Surrogate-model predictions (not calculations):

At the ML-HSE06+SOC level, the AlGaP (Al content 62.5%)/AlP heterojunction grown on GaP(110) (remark: this method failed a lab check) shows a VBO (Al0.625Ga0.375P relative to AlP) of 0.23 eV.
According to ML-HSE06+SOC, the GaAsSb (Sb content 56.25%)/AlAs heterojunction grown on GaAs(001) (remark: this method failed a lab check) has a VBO (GaAs0.4375Sb0.5625 relative to AlAs) of 1.34 eV.
At the ML-HSE06+SOC level, the CdMgSe (Cd content 43.75%)/HgMgS (Hg content 68.75%) heterojunction grown on GaP(001) (remark: this method failed a lab check) shows a VBO (Cd0.4375Mg0.5625Se relative to Hg0.6875Mg0.3125S) of -0.01 eV.
At the ML-HSE06+SOC level, the In0.375Al0.625As0.5625P0.4375/AlAsSb (Sb content 31.25%) heterojunction grown on InP(001) (remark: this method failed a lab check) shows a VBO (In0.375Al0.625As0.5625P0.4375 relative to AlAs0.6875Sb0.3125) of -0.29 eV.